Output of a DFT surrogate

crystal  method  remark  formation energy [eV/atom]
Al<sub>0.67</sub>B<sub>0.3</sub>Zr<sub>0.03</sub>O<sub>1.51</sub> glass  ML-r²SCAN+rVV10  a learned potential made the glass  -3.02
Ge<sub>0.7</sub>As<sub>0.22</sub>Sb<sub>0.08</sub> glass  ML-r²SCAN+rVV10  a learned potential made the glass  0.15
B<sub>0.88</sub>Sc<sub>0.09</sub>Si<sub>0.03</sub>O<sub>1.52</sub> glass  ML-r²SCAN+rVV10  a learned potential made the glass  -2.68
Al<sub>0.51</sub>Y<sub>0.49</sub>O<sub>1.5</sub> glass  ML-r²SCAN+rVV10  a learned potential made the glass  -3.56
amorphous Al61Mo39 oxide  ML-r²SCAN+rVV10  a learned potential made the glass  -2.77
amorphous N59Nb41 oxide  ML-r²SCAN+rVV10  a learned potential made the glass  -1.97
Se<sub>0.49</sub>Ge<sub>0.31</sub>Sb<sub>0.13</sub>S<sub>0.07</sub> glass  ML-r²SCAN+rVV10  a learned potential made the glass  -0.16
non-crystalline Fe<sub>0.76</sub>W<sub>0.18</sub>Ti<sub>0.06</sub>  ML-r2SCAN  a learned potential made the glass  0.22
amorphous Si56Mg17Ge16In11 oxide  ML-r²SCAN+rVV10  a learned potential made the glass  -2.62
amorphous Si40S60  ML-r²SCAN+rVV10  a learned potential made the glass  -0.52
amorphous Sn75In13Ti7Si5 oxide  ML-r²SCAN+rVV10  a learned potential made the glass  -1.90
amorphous Co59B36Ta5  ML-r2SCAN  a learned potential made the glass  -0.07
Pb<sub>0.37</sub>Ti<sub>0.25</sub>Si<sub>0.22</sub>Nb<sub>0.16</sub>O<sub>1.71</sub> glass  ML-r²SCAN+rVV10  a learned potential made the glass  -2.61
amorphous Mo49B35Hf16 oxide  ML-r²SCAN+rVV10  a learned potential made the glass  -2.58
Se<sub>0.31</sub>S<sub>0.31</sub>Ga<sub>0.22</sub>Hf<sub>0.16</sub> glass  ML-r²SCAN+rVV10  a learned potential made the glass  -0.97
Zn<sub>0.32</sub>Al<sub>0.31</sub>Sn<sub>0.3</sub>Ga<sub>0.07</sub>O<sub>1.49</sub> glass  ML-r²SCAN+rVV10  a learned potential made the glass  -2.17
Hf<sub>0.86</sub>Te<sub>0.14</sub>O<sub>x</sub> glass  ML-r²SCAN+rVV10  a learned potential made the glass  -3.35
Ta<sub>0.74</sub>Si<sub>0.14</sub>La<sub>0.12</sub>O<sub>2.31</sub> glass  ML-r²SCAN+rVV10  a learned potential made the glass  -3.11
Si<sub>0.46</sub>B<sub>0.37</sub>Zr<sub>0.17</sub>O<sub>1.81</sub> glass  ML-r²SCAN+rVV10  a learned potential made the glass  -2.92
hafnium tellurium oxynitride glass (Te/(Hf+Te) = 0.1, N/(N+O) = 0.31)  ML-r²SCAN+rVV10  a learned potential made the glass  -2.90
non-crystalline Ta<sub>0.72</sub>C<sub>0.28</sub> (mass density 2.618 g cm⁻³)  ML-r²SCAN+rVV10  a learned potential made the glass  0.03
Zr<sub>0.77</sub>Al<sub>0.17</sub>Ti<sub>0.06</sub>O<sub>1.92</sub> glass  ML-r²SCAN+rVV10  a learned potential made the glass  -3.58
amorphous Sn86Hf14 oxide  ML-r²SCAN+rVV10  a learned potential made the glass  -2.00
amorphous Si98Mg2 oxide  ML-r²SCAN+rVV10  a learned potential made the glass  -2.97
C-Si glass (12 at.% Si, balance C, mass density 2.985 g cm⁻³)  ML-r²SCAN+rVV10  a learned potential made the glass  0.57
Hf<sub>0.59</sub>Al<sub>0.25</sub>Y<sub>0.16</sub>O<sub>1.79</sub> glass  ML-r²SCAN+rVV10  a learned potential made the glass  -3.65
amorphous Si67O33 at 2.428 g/cm³  ML-r²SCAN+rVV10  a learned potential made the glass  -1.01
GaInSnO<sub>x</sub> glass (Ga:In:Sn = 53:39:8)  ML-r²SCAN+rVV10  a learned potential made the glass  -1.89
amorphous Ge54Ga17Te29  ML-r²SCAN+rVV10  a learned potential made the glass  0.02
amorphous Nb88Hf6Zr6 oxide  ML-r²SCAN+rVV10  a learned potential made the glass  -2.94
non-crystalline Sc<sub>0.8</sub>Y<sub>0.15</sub>Fe<sub>0.05</sub>  ML-r2SCAN  a learned potential made the glass  0.13
ZnSnO<sub>x</sub> glass (Zn:Sn = 82:18)  ML-r²SCAN+rVV10  a learned potential made the glass  -1.60